Output of a DFT surrogate (not first-principles results)

an ML model of a learned potential run on a-Ga17Ge36S47 finished: density ρ = 3.68 g/cm³
an ML model of a learned potential run on amorphous 50.9MgO·18.3Al2O3·30.8SiO2 finished: density ρ = 2.74 g/cm³
an ML model of a learned potential run on amorphous 28.4Al2O3·50.7SiO2·20.9Y2O3 finished: density ρ = 3.38 g/cm³
an ML model of a learned potential run on a-Si0.59La0.33Ta0.08O1.434N0.294 finished: density ρ = 4.43 g/cm³
an ML model of a learned potential run on a-Ga50Ge26Si5S19 finished: density ρ = 4.41 g/cm³
an ML model of a learned potential run on amorphous Al60Sb40 oxynitride with 26% N finished: density ρ = 4.21 g/cm³
an ML model of a learned potential run on amorphous S10Sb13Te77 finished: density ρ = 5.73 g/cm³
an ML model of a learned potential run on amorphous 31.3Y2O3·47.3SiO2·21.4Al2O3 finished: density ρ = 3.76 g/cm³